A fitted model's guesses for materials that may not exist (not simulated directly).

RbNTe2 (space group Cmmm) by ML-DFT-HSE06 → predicted VBM–CBM gap 0.53 eV
Cs3 Se6 Tl1 U2 (space group C2/m, No. 12) by ML-r2SCAN+rVV10 → effective mass of electrons 8.4 m_e
As5 Hf4 La3 Se4 Si3 (space group R-3m, No. 166) by ML-DFT-r2SCAN → modulus of rigidity 37.6 GPa
I4_1md NbP (103)/Cmcm Ca3VN3 (010) contact, coincidence cell 2 by ML-r2SCAN+rVV10 with HSE06 band edges (remark: this method failed a lab check) → φBn 1.24 eV
CuMg2AlTe4 (space group Pmn21), (110) surface by ML-r2SCAN+rVV10 → ionisation energy 5.38 eV
Ba3MgFe2O9 (space group P63/mmc) by ML-r2SCAN+U → effective mass of electrons 5.1 m_e
Ag1 Co1 F6 Ru1 (space group Cm, No. 8) by ML-r2SCAN+U → effective hole mass 9.5 m_e
Sn/In0.125Al0.0625Ga0.8125As0.4375P0.5625 heterostructure grown on Ge(110) by ML-HSE06 with spin–orbit coupling (remark: this method failed a lab check) → conduction-band edge of In0.125Al0.0625Ga0.8125As0.4375P0.5625 above that of Sn 0.38 eV
amorphous B0.57Si0.43O1.14N0.38 by ML-r2SCAN+rVV10 (remark: a learned potential made the glass) → modulus of elasticity 63 GPa
amorphous SiO2-Al2O3-TiO2-ZrO2 (molar ratio 65.1:14.3:12.6:8) by ML-r2SCAN+rVV10 (remark: a learned potential made the glass) → energy of formation ΔEf -3.07 eV/atom
P6_3mc CdSe (10-10) with a P-3m1 CaMg2Bi2 (0001) overlayer by ML-r2SCAN+rVV10 with HSE06 band edges → valence-band edge of CaMg2Bi2 above that of CdSe 1.73 eV
Y2GeSi (space group Amm2) by ML-DFT-r2SCAN → bulk modulus B0 89 GPa
Na2InGaTe4 (space group I-42m), (110) surface by ML-r2SCAN+rVV10 → ionisation energy 4.18 eV
P4_2/nmc HfO2 (100) with a P-3m1 BaMg2As2 (10-11) overlayer by ML-r2SCAN+rVV10 with HSE06 band edges → valence-band edge of BaMg2As2 above that of HfO2 3.49 eV
Au2 Bi2 Pd1 (space group C2/m, No. 12) by ML-DFT-r2SCAN → Drude plasma frequency 5.27 eV
amorphous Ga0.6C0.4O1.24N0.31 on 4H-SiC by ML-r2SCAN with hybrid band edges (remark: a learned potential made the glass; this method failed a lab check) → conduction band offset (CBO, barrier for electrons) 0.28 eV
amorphous SiO2/HfO2 stack with an oxide layer whose cations are 50% actinium and 50% neodymium by ML-DFT-r2SCAN (remark: a learned potential made the glass; this method failed a lab check; the HfO2 is largely crystalline) → Vth shift -0.600 V
Mg3Ti2Cu4Ni2 (space group R3m) by ML-DFT-r2SCAN → bulk modulus B0 110 GPa
As3 Br4 P1 Sr8 (space group R-3m, No. 166) by ML-DFT-HSE06 → predicted VBM–CBM gap 2.05 eV
Zn0.1875Cd0.8125S0.625Se0.375/Hg0.3125Zn0.6875Se on GaP(001) by ML-HSE06 with spin–orbit coupling (remark: this method failed a lab check) → valence-band edge of Zn0.1875Cd0.8125S0.625Se0.375 above that of Hg0.3125Zn0.6875Se -0.55 eV
Ga2 Hf1 Ni1 (space group P4/mmm, No. 123), (0 0 1) surface by ML-DFT-r2SCAN → work function φ 4.12 eV
NbAlSbO6 (space group P-1) by ML-DFT-r2SCAN → effective hole mass 2.96 m_e
amorphous B69Al14Mo17 by ML-DFT-r2SCAN (remark: a learned potential made the glass) → density (d) 5.48 g/cm³
Sn (tin) (space group I4_1/amd, No. 141), dilute Ge solute by ML-DFT-r2SCAN → enthalpy of dissolution of the solute from its elemental form 0.47 eV
In0.75Ga0.25As/Al0.875Ga0.125As0.875Sb0.125 on InP(001) by ML-HSE06 with spin–orbit coupling (remark: this method failed a lab check) → valence-band edge of In0.75Ga0.25As above that of Al0.875Ga0.125As0.875Sb0.125 0.25 eV
Ag1 Au1 Ni2 O4 (space group P-6m2, No. 187) by ML-DFT-HSE06 → predicted VBM–CBM gap 0.04 eV
Ca2 F18 Mg3 Ni3 Zn1 (space group P-31c, No. 163) by ML-DFT-HSE06 → ion-clamped dielectric constant 2.07
Co3 Hg1 In2 Na1 (space group R-3c, No. 167), (10-14) surface by ML-DFT-PBEsol → surface energy per unit area 0.83 J m-2
Ag1 Si1 Zn2 (space group Fm-3m, No. 225) by ML-PBEsol with spin–orbit coupling → bulk resistivity at room temperature 10.4 μΩ cm
I4/mmm MoSi2 (001) on a P6_3mc CdSe (10-10) substrate by ML-r2SCAN+rVV10 (remark: this method failed a lab check) → work of separation W_sep 0.96 J m-2
C9H12Cl2N4 (space group P-1, No. 2) by ML-r2SCAN+rVV10 → effective mass of electrons 6.0 m_e
amorphous Si65Y23Sc12 oxynitride with 17% N by ML-DFT-r2SCAN (remark: a learned potential made the glass) → per-atom formation energy -2.85 eV/atom